Machine-learning estimates, not calculations

Within ML-HSE06, interstitial Co beside Be in place of one Hf atom in monoclinic HfO2 in P21/c is found to have a Fermi-level-dependent binding energy at mid-gap of 2.38 eV.

The first-neighbour pair formed by substitutional Li on the Ga site and the Sr-on-Ga substitution in ZB GaAs was studied in ML-estimated HSE06 (remark: shallow levels aren't counted), where its ε(-2/-3) referenced to the valence band edge equals 0.91 eV.